{"formula": "Ga4 Pt1 Se8", "sg": "No. 160", "xc": "ML-HSEsol", "predicted band gap [eV]": 0.75}
{"formula": "In8 Pt1 Y2", "sg": "No. 123", "case": "neutral vacancy on the platinum sublattice, Pt-rich growth conditions", "xc": "ML-r2SCAN meta-GGA", "formation energy [eV]": 2.07}
{"formula": "ThO2 (111) (fluorite type) with a Pt (111) overlayer", "xc": "ML-r²SCAN+rVV10 with HSE06 band edges", "electron barrier [eV]": 3.35}
{"formula": "a-Ta-Mg-O (cation ratio Ta:Mg = 68:32)", "xc": "ML-r²SCAN with HSE06's shift", "remark": "a learned potential made the glass; this method failed a lab check", "predicted Tauc gap [eV]": 4.82}
{"formula": "TiSi (001)/NaRhO2 (0001) interface", "xc": "ML-r²SCAN+rVV10 with HSE06 band edges", "remark": "this method failed a lab check", "electron barrier [eV]": 1.94}
{"formula": "Ti5Sn3 on Cd2SeTe(110)", "xc": "ML-r2SCAN meta-GGA", "interface energy [J/m²]": 0.16}
{"formula": "RbCrSe", "sg": "P4/nmm", "xc": "ML-HSEsol", "predicted band gap [eV]": 1.05}
{"formula": "amorphous In16S37Te47", "xc": "ML-r²SCAN with HSE06's shift", "remark": "a learned potential made the glass; this method failed a lab check", "predicted Tauc gap [eV]": 0.68}
{"formula": "Co1 Ga1 O2", "sg": "No. 194", "case": "T = 300 K", "xc": "ML-r2SCAN meta-GGA", "isotopically pure lattice thermal conductivity [W/(m K)]": 34}
{"formula": "Mo2N/GaN (0001) interface", "xc": "ML-r2SCAN meta-GGA", "interface energy [J/m²]": 1.32}
{"formula": "tetragonal HfO2 (100) on SnWO4 (010)", "xc": "ML-r²SCAN+rVV10 with HSE06 band edges", "valence offset (film less substrate) [eV]": -2.11}
{"formula": "(11-20) Ag3 Ge4 Li1 Te12 Y4 surface", "sg": "No. 156", "xc": "ML-r2SCAN meta-GGA", "ionization energy [eV]": 4.90}